Machine-learning estimates, not calculations

polar orthorhombic HfO2, Fe_Hf-N_O pair / surrogate HSE06 / complex binding energy, Fe_Hf(-1) + N_O(0) → Fe_Hf–N_O(-1): 0.47 eV
silicon, P on Si's site next to interstitial Ni / ML-HSE06 / binding energy associated with P_Si(+1) + Ni_i(0) → P_Si–Ni_i(+1): -0.08 eV
α-quartz SiO2, Re_Si substitutional defect as a nearest neighbour of H at an interstitial site / surrogate HSE06 / reaction energy gain for Re_Si(0) + H_i(-1) → Re_Si–H_i(-1): 1.28 eV
4H-SiC, F on C's site next to Sn on Si's site / ML-predicted HSE06 / fixed-charge binding energy (q = -1): 1.31 eV